Rough figures, taken from calculations and perturbed at random.

[approximate PBE0] The transition level above valence band (+2/+1) for the S-C pair (S<sub>O</sub>–C<sub>O</sub>) in low quartz (silicon dioxide) (remark: the host may rearrange around C_O–S_O(+2)) is about 1.99 eV.
We report the approximate HSE06 + SOC shift of the electron barrier for substitutional As on Si site 2 (2 Ti and 2 Si neighbors) in layer 1 of the a-Ti<sub>0.50</sub>Si<sub>0.50</sub>/Si interface (sample 10) as about 0.07 eV.
We report the approximate r²SCAN lowest energy found relative to the nearest pair (charge +3, 3.96 Å apart) for F on O's site next to a vacancy of O in rutile TiO2 (P42/mnm) (remark: sensitive to the host's soft mode; F_O–v_O(+3) may not be converged) as about 0.95 eV.
For the vacancy-N pair (V<sub>O</sub>–N<sub>O</sub>) in rutile stannic oxide (P4<sub>2</sub>/mnm, #136), we find the approximate HSE binding energy (positive if they attract) (between neutral defects) to be 0.90 eV.
Approximate HSE06 + SOC hole barrier from the first layer into the second for a Hg<sub>x</sub>Cd<sub>1−x</sub>S (x = 0.3125)/Hg<sub>x</sub>Cd<sub>1−x</sub>S (x = 0.6875) heterostructure, (001) orientation, at the in-plane lattice constant of InP: about -0.32 eV.
Property: binding energy (positive if they attract) (between neutral defects); system: F on O's site next to interstitial F in monoclinic ZrO2 (P21/c) (remark: F_O–F_i can rearrange into a lower defect; the host may rearrange around F_i(0); F_i can rearrange into a lower defect); approximate HSE value: about 4.49 eV.
The approximate HSE data give the segregation energy (from the interior of Ge) for P substituting for Ge or Si at the interface between Si<sub>0.5</sub>Ge<sub>0.5</sub> and the Ge(001) substrate (areal density 1.55 × 10¹⁴ cm⁻²) (remark: the alloy is an ordered stand-in) as about -0.22 eV.
Here the hole barrier for amorphous AlTaO4 on Ge7Sn (remark: a learned potential made the glass; this method failed its lab check) is given by approximate r2SCAN with hybrid band edges as 3.88 eV.
With exchange and correlation described by approximate r2SCAN with HSE06 band edges, the electron barrier for the Ag<sub>3</sub>In/aluminum nitride (000-1) metal-semiconductor junction (remark: this method failed its lab check) is 4.1 eV.
Approximate PBE0 puts the transition level above valence band (+3/0) for the vacancy-S pair (V<sub>Ga</sub>–S<sub>O</sub>) in beta-gallia (C2/m, #12) (remark: S_O–v_Ga(+3) can rearrange into a lower defect; S_O–v_Ga can rearrange into a lower defect) at 2.85 eV.
Evaluating the energy relative to the main interface site (in place of Ge, in the second atomic layer of Si0.75Ge0.25) for the Si<sub>0.75</sub>Ge<sub>0.25</sub>/Si(110) heterostructure with an interfacial Ge or Si atom replaced by Bi (areal density 1.19 × 10¹⁴ cm⁻²) (remark: the alloy is an ordered stand-in) with approximate HSE gives -0.07 eV.
Property: shift of the band offsets (Al0.25Ga0.75N less GaN); system: Mn in place of Al or Ga at the interface of Al0.25Ga0.75N on GaN(0001) (2.85×10¹⁴ per cm²); approximate HSE value: 0.12 eV.
For a system consisting of Al0.375Ga0.625As0.5625Sb0.4375/Al0.0625Ga0.9375As0.4375Sb0.5625 on InP(001), the approximate HSE06 + SOC hole barrier from the first layer into the second is -0.14 eV.
What does approximate HSE give for the transition level below conduction band (+2/0) of the H-F pair (H<sub>i</sub>–F<sub>O</sub>) in ZrSiO<sub>4</sub> (zirconium orthosilicate) (I4<sub>1</sub>/amd, #141)? 2.51 eV.
Based on approximate HSE, the conduction band offset (AlN less GaN) for the interface of AlN on GaN(0001) is estimated at about 1.4 eV.
For the vanadium–vacancy pair moving on the Ta sublattice in bcc tantalum metal (Im-3m, #229), approximate r²SCAN gives the solute-vacancy binding energy (positive if they attract) as about 0.17 eV.
Approximate HSE | Hf migration by the interstitial mechanism in BN (P63/mmc, hexagonal, charge +2, unpaired electrons: 2) | migration barrier (within the (0 0 1) plane) | 0.6 eV
According to approximate r²SCAN, the upper bound on the migration barrier (in all three dimensions) for the Sr–vacancy pair moving on the Hf sublattice in polar orthorhombic hafnium dioxide (Pca2<sub>1</sub>, #29, q = -6) equals 4.3 eV.
